monolayer h-BN on Pt(111) by ML-r²SCAN+rVV10 => work per unit area to rigidly separate the interface 0.5 J/m²
Ni(111) contact to ML PdSe2 by ML-r²SCAN+rVV10 => work per unit area to rigidly separate the interface 2.6 J/m²
monolayer GaTe on Ca2N by ML-r²SCAN+rVV10 => work per unit area to rigidly separate the interface 1.5 J/m²
ZrSiTe contact to ML TiS3 by ML-r²SCAN+rVV10 => work per unit area to rigidly separate the interface 0.3 J/m²
Hf(10-10) contact to ML SnS by ML-r²SCAN+rVV10 => work per unit area to rigidly separate the interface 4.7 J/m²
Mg(10-10) contact to ML GaTe by ML-r²SCAN+rVV10 => work per unit area to rigidly separate the interface 0.3 J/m²
Al(100) contact to ML α-In2Se3 (octahedral In down) by ML-r²SCAN+rVV10 => work per unit area to rigidly separate the interface 4.0 J/m²
Cu(110) contact to ML arsenene by ML-r²SCAN+rVV10 => work per unit area to rigidly separate the interface 1.3 J/m²
Ni(111) contact to ML WSSe (S side down) by ML-r²SCAN+rVV10 => work per unit area to rigidly separate the interface 1.3 J/m²
Pd(110) contact to ML α-In2Se3 (tetrahedral In down) by ML-r²SCAN+rVV10 => work per unit area to rigidly separate the interface 1.7 J/m²
PtTe2 contact to ML MoTe2 by ML-r²SCAN+rVV10 => work per unit area to rigidly separate the interface 0.3 J/m²
VS2 contact to ML SnSe2 by ML-r²SCAN+rVV10 => work per unit area to rigidly separate the interface 0.3 J/m²
Os(10-10) contact to ML α-In2Se3 (tetrahedral In down) by ML-r²SCAN+rVV10 => work per unit area to rigidly separate the interface 4.0 J/m²
IrTe2 contact to ML PtTe2 by ML-r²SCAN+rVV10 => work per unit area to rigidly separate the interface 0.5 J/m²
Td-WTe2 contact to ML SnSe2 by ML-r²SCAN+rVV10 => work per unit area to rigidly separate the interface 0.3 J/m²
monolayer PdSe2 on TiTe2 by ML-r²SCAN+rVV10 => work per unit area to rigidly separate the interface 0.3 J/m²
monolayer MoSe2 on NiSi2(110) by ML-r²SCAN+rVV10 => work per unit area to rigidly separate the interface 0.4 J/m²
Au(100) contact to ML SnS2 by ML-r²SCAN+rVV10 => work per unit area to rigidly separate the interface 0.8 J/m²
Nb2CS2 contact to ML WSSe (Se side down) by ML-r²SCAN+rVV10 => work per unit area to rigidly separate the interface 0.4 J/m²
Bi(0001) contact to ML GaSe by ML-r²SCAN+rVV10 => work per unit area to rigidly separate the interface 0.2 J/m²
AuAl2(111) contact to ML InSe by ML-r²SCAN+rVV10 => work per unit area to rigidly separate the interface 0.5 J/m²
Ti3C2Cl2 contact to ML PdS2 by ML-r²SCAN+rVV10 => work per unit area to rigidly separate the interface 0.2 J/m²
NiSi2(111) contact to ML BiOI by ML-r²SCAN+rVV10 => work per unit area to rigidly separate the interface 0.3 J/m²
ZrSiTe contact to ML WSSe (S side down) by ML-r²SCAN+rVV10 => work per unit area to rigidly separate the interface 0.3 J/m²